* tetragonal MgO5SiSn (P4/m): ML-r2SCAN shifted to the HSE06 gap estimated blueshift of the absorption onset from the bandgap 0.49 eV
* triclinic Be2InPSe2 (P-1): ML-r2SCAN+rVV10 mass per unit volume 4.4 g/cm3
* Sr2ZnGe2OS6 (P-421m): ML-r2SCAN meta-GGA averaged LO-phonon energy E_LO 34 meV
* orthorhombic gadolinium rhodium oxide Gd5Rh3O12 (I212121): ML-r2SCAN and HSE06 position of the strongest infrared absorption band 420 cm-1
* cubic beryllium tantalum oxide BeTaO3 (Pm-3m): ML-r2SCAN meta-GGA interband contribution to ε_2 at 5 eV 1.4
* monoclinic As2Pd8Se (C2/m): ML-r2SCAN meta-GGA mass per unit volume 10 g/cm3
* hexagonal sodium cadmium aluminum fluoride NaCdAlF6 (P6322): ML-r2SCAN meta-GGA largest ω_LO among the polar modes 678 cm-1
* In3AsS3 (Cm), at 300 K: ML-r2SCAN+rVV10 isochoric heat capacity per unit volume 1.4 MJ/(m³ K)
* Al2V6ZnNi9 (P31m): ML-r2SCAN meta-GGA transverse wave speed c_T 3.2 km s⁻¹
* Ba3MgCdSi3O12 (C2/c): ML-r2SCAN meta-GGA average volume per atom 14 Å³/atom
* triclinic copper manganese germanide Cu2MnGe (P1): ML-r2SCAN meta-GGA transport spin polarisation 38 %
* triclinic lithium chromium nitride Li9CrN5 (P-1): ML-r2SCAN shifted to the HSE06 gap+SOC long-wavelength refractive-index anisotropy 0.13